Crystal  Symmetry  Theory  ion-clamped dielectric constant
WSBr  F-43m  ML-hybrid DFT (HSE06)  7.26